compound  space group  theory  Eg (r2SCAN, no SOC) [eV]
KAsP2S8  P-3  ML-DFT-r2SCAN  1.3